Within ML-r2SCAN+U+rVV10, CrGa3Hg20O48 [No. 12] (T/K = 300) is found to have a phononic thermal diffusivity of 1.03 mm²/s.